All results below come from a machine-learned surrogate that estimates what the named method would give; none is a calculation or measurement. Some random noise has been added.

The estimated HSE06 data give the stepwise interstitial binding energy for an interstitial sodium atom trapped by the vacancy-centred Mg2V cluster in germanium (Ge) (remark: all defects neutral) as 1.9 eV.
Method: estimated HSE06; property: binding energy for neutral defects (energy released on pairing); structure: Bi on O's site next to interstitial Cu in cubic Y2O3 (Ia-3); value: about 3.8 eV.
For Fe substituting for Ga next to an O self-interstitial (Fe_{Ga}–O_{i}) in InGaZnO4 (indium gallium zinc oxide) (P2/m, ordered alloy phase), the estimated HSE06 association energy (positive means attraction) for neutral pair from neutral constituents is 0.3 eV.
The work of separation after relaxation for ZrO2-terminated BaZrO3 (001) covered first with a sheet density of 1.1e15 aluminum atoms per cm² and then with Cu (111) (remark: this method failed a lab check: a work of adhesion's change between two substrates), according to estimated r²SCAN+rVV10, is about 1.27 J m⁻².
For a pair made of a Si-on-O substitution and S in an interstitial position in corundum (aluminium oxide), the estimated HSE06 association energy (neutral pair from neutral constituents, positive if bound) is 5.1 eV.
Using estimated HSE06, we find that the incremental binding energy (separate cluster and interstitial minus the combined complex, all neutral) for germanium (Ge) containing one zirconium atom in an interstitial position attached to a vacant site bordered by three Bi in substitutional positions is about 1.5 eV.
If you need the binding energy (positive if they attract) (between neutral defects) for Au in an interstitial position next to substitutional vanadium in germanium (Ge), estimated HSE06 gives about 2.1 eV.
At the estimated r²SCAN+rVV10 level, the work of separation after relaxation for the interface between RuAl (110) and Mo2C (111) containing 8.2 atoms/nm² of hydrogen (remark: this method has passed no lab check, and failed one on pairs that react) is about 2.7 J m⁻².
Estimated HSE06 predicts the binding energy (positive if they attract) (between neutral defects) for a missing O atom neighboring a La-on-Sr substitution (v_O–La_Sr) in tetragonal SrTiO3 to be 0.08 eV.
Property: pair binding energy; system: a pair of adjacent defects in 1L-MoSe2 comprising hydrogen occupying one Se site and titanium on the Mo sublattice (remark: all defects neutral); estimated HSE06 value: 1.1 eV.
Here the E_b (> 0 is attractive) for neutral defects for the Pt_{Si}-Va_{Ge} associate in zinc blende Si0.5Ge0.5 (F-43m, atomically ordered alloy) is given by estimated HSE06 as 2.1 eV.
The estimated r2SCAN value of the relaxed separation work (lower of the values for leaving the impurity on the film or on the substrate) for Cr (110)/baddeleyite-type ZrO2 (111) with 12.1 atoms/nm² of magnesium between film and substrate (remark: not checked against measurements) is 1.2 J m⁻².
Estimated HSE06 | a vacancy with two S and one C on neighbouring lattice sites in diamond-cubic Ge (Fd-3m) (remark: all defects neutral) | total binding energy | about 4.8 eV
System: a single zirconium interstitial at the plane of contact between Hf3Ge2 and Ge (110) (remark: an idealized interface); functional: estimated r2SCAN; segregation energy (dopant energy at the best interface site minus that inside the semiconductor): about -3.0 eV.
